Estimated by a model fitted to DFT

ML-r²SCAN+rVV10 run on cubic BaNbO₃(100)/tetragonal AgLaOS(102) junction (remark: this method failed a lab check: work of separation) finished: separation work = 1.6 J m⁻²
ML-r²SCAN+rVV10 run on tetragonal Mo₂B(001)/α-Pt₂Si(112) junction finished: separation work = 4.3 J m⁻²